Surrogate-model predictions

We ran ML-predicted DFT-HSE06 on Cu on Ga's site next to Mg on Ga's site in wurtzite GaN [P63mc] and found that its binding energy (positive if they attract) (Cu_Ga(0) + Mg_Ga(0) → Cu_Ga–Mg_Ga(0)) is 0.37 eV.